At the ML-r2SCAN+U level, TiMn2Li3O6 in No. 5 shows a shear elastic modulus of 68 GPa.